Estimates from a network trained on simulations (not simulated directly).

When Tl4SbPS5 (R3m) is calculated with ML-r²SCAN+rVV10 and r²SCAN, the max. energy harvesting FoM is 0.45 GPa.
We ran ML-HSE06 on CaAlSi$_5$O$_2$N$_7$ (C2/m) and found that its reflectance in the transparent region below the gap is 0.097.